Values estimated by a neural network.

ML-r2SCAN gives rhombohedral Ra₃Cu₂H₈ (011̄2) (space group R3̄m) (from the bulk band edges) an ionisation energy of 3.32 eV.

ML-r2SCAN gives tetragonal BaSr(O₂)₂ (100) (space group P4/mmm) (from the bulk band edges) an ionisation energy of 4.42 eV.

ML-r²SCAN+U gives monoclinic CdF₃ (100) (space group C2/c) (from the bulk band edges) an ionisation energy of 9.20 eV.

ML-HSE06 predicts that the (11-1) surface of AgOCN (space group C2/c) (from the bulk band edges) has an ionisation energy of 6.61 eV.

ML-HSE06 predicts that monoclinic SnW₂O₈ (001) (space group C2/c) (from the bulk band edges) has an ionisation energy of 9.49 eV.

ML-r²SCAN+rVV10 predicts that triclinic La₂AuAlSe₅ (101̄) (space group P1̄) (from the bulk band edges) has an ionisation energy of 5.21 eV.

ML-HSE06 predicts that NZP-type CaHf₄(PO₄)₆ (101̄4) (from the bulk band edges) has an ionisation energy of 8.53 eV.

ML-HSE06 predicts that monoclinic BaTeF (112̄) (space group C2/m) (from the bulk band edges) has an ionisation energy of 4.37 eV.

ML-HSE06 gives the (100) surface of K2RbMg3Br6Cl3 (space group Pm-3m) (from the bulk band edges) an ionisation energy of 6.96 eV.

ML-r2SCAN predicts that rhombohedral Y₃InO₆ (213̄4) (space group R3̄) (from the bulk band edges) has an ionisation energy of 5.56 eV.

ML-HSE06 predicts that orthorhombic SnB₃ (010) (space group Imma) (from the bulk band edges) has an ionisation energy of 5.12 eV.

ML-r2SCAN predicts that the (001) surface of BaCaTa4O12 (space group P4/mmm) (from the bulk band edges) has an ionisation energy of 5.60 eV.

ML-HSE06 predicts that the (010) surface of CdZn2S3 (space group Cmc21) (from the bulk band edges) has an ionisation energy of 6.73 eV.

ML-HSE06 gives triclinic RbScFe₂Se₅ (010) (space group P1̄) (from the bulk band edges) an ionisation energy of 5.55 eV.

ML-HSE06 predicts that orthorhombic Ra₄P₂O (001) (space group Cmce) (from the bulk band edges) has an ionisation energy of 2.59 eV.

ML-r²SCAN+U gives the (010) surface of B2CrSbO6 (space group P21/c) (from the bulk band edges) an ionisation energy of 6.01 eV.

ML-r²SCAN+U predicts that monoclinic Ni(IO₃)₂ (102) (space group P2₁) (from the bulk band edges) has an ionisation energy of 7.16 eV.

ML-r2SCAN gives the (011) surface of BaSr2TeO6 (space group P21/c) (from the bulk band edges) an ionisation energy of 4.04 eV.

ML-HSE06 predicts that monoclinic CsSeO₃F (010) (space group P2₁/c) (from the bulk band edges) has an ionisation energy of 8.71 eV.

ML-r2SCAN predicts that monoclinic K₄FeTe₃ (001) (space group Cc) (from the bulk band edges) has an ionisation energy of 2.83 eV.

ML-r2SCAN predicts that the (100) surface of In(TeO3)F (space group P21/m) (from the bulk band edges) has an ionisation energy of 7.57 eV.

ML-r²SCAN+rVV10 predicts that monoclinic Zn₂Ge₂SbP₃ (201̄) (space group C2) (from the bulk band edges) has an ionisation energy of 4.88 eV.

ML-r2SCAN gives orthorhombic Ca₂Nb₂O₇ (100) (space group Cmc2₁) (from the bulk band edges) an ionisation energy of 6.18 eV.

ML-HSE06 gives the (001) facet of monoclinic Ac₂O₂(SeO₄) (space group C2/c) (from the bulk band edges) an ionisation energy of 6.13 eV.